Surrogate-model predictions

Formula	Case	Functional	Remark	Result
baddeleyite-type hafnium(IV) oxide	(Li(i)–W(Hf)) defect complex	surrogate hybrid DFT (HSE06)	shallow levels aren't counted	transition level below conduction band (+3/+2) 3.06 eV
aluminium nitride (AlN)	(K(i)–C(i)) defect complex	surrogate hybrid DFT (HSE06)	shallow levels aren't counted	transition level below conduction band (+1/0) 2.64 eV